# Output of a DFT surrogate for known or invented materials

[ML-r2SCAN+U] CeInCo2W2Cl16 (space group P21/m): electron effective mass = 14 m_e
[ML-r2SCAN+rVV10] AgZn2GaS4 (silver zinc gallium sulfide) (space group Cmc2_1): electron effective mass = 0.21 m_e
[ML-r2SCAN+rVV10] PoTe3As8S3I8O (space group C2/m): electron effective mass = 0.3 m_e
[ML-r2SCAN+rVV10] C20H22MnN12O4 (space group P-1): electron effective mass = 7 m_e
[ML-r2SCAN+U] CuAu2InO6 (copper gold indium oxide) (space group C2/c): electron effective mass = 3 m_e
[ML-DFT (r2SCAN)] KGaGe3O8 (space group P-1): electron effective mass = 0.4 m_e
[ML-DFT (r2SCAN)] Cs4Cd3F10 (space group P4/nmm): electron effective mass = 0.5 m_e
[ML-DFT (r2SCAN)] Ti5Gd4Te3O24 (space group P1): electron effective mass = 6 m_e
[ML-r2SCAN+rVV10] CuGa2RhS5 (copper gallium rhodium sulfide) (space group Pmmm): electron effective mass = 0.6 m_e
[ML-DFT (r2SCAN)] AgTh2B3O9 (space group Immm): electron effective mass = 0.7 m_e
[ML-DFT (r2SCAN)] BeZn3Se4 (space group P-43m): electron effective mass = 0.16 m_e
[ML-DFT (r2SCAN)] Na3NbO4 (space group C2/c): electron effective mass = 3 m_e
[ML-r2SCAN+rVV10] Dy9S8F11 (space group C2/m): electron effective mass = 0.7 m_e
[ML-DFT (r2SCAN)] ZnAs2GeO6 (space group R3): electron effective mass = 1.1 m_e
[ML-DFT (r2SCAN)] Rb5SiSnAs5 (space group P2_1/c): electron effective mass = 1.3 m_e
[ML-DFT (r2SCAN)] K2Rb2TeO5 (space group P4_2/mnm): electron effective mass = 0.5 m_e